Estimates for ideal, clean interfaces

Within estimated r²SCAN+rVV10, hexagonal MoS2(0001) on YSF(0001) is found to have a work of interfacial separation of 0.21 J m⁻².